{"compound": "Ag2BeF4", "space_group": "Fd-3m, no. 227", "method": "ML-r2SCAN+rVV10, quasi-harmonic to first order", "direction-averaged linear expansion coefficient αL(300 K) computed with the r2SCAN functional [ppm/°C]": 18.3}
{"compound": "CaNi4C", "space_group": "P6/mmm, no. 191", "method": "ML-r2SCAN, quasi-harmonic to first order", "direction-averaged linear expansion coefficient αL(300 K) computed with the r2SCAN functional [ppm/°C]": 10.5}